Machine-learning estimates, not calculations

compound	theory	separation work [J/m^2]
SrPd₅(101̄0) grown on Co₂MnGe(111)	ML-estimated r2SCAN+rVV10	4.1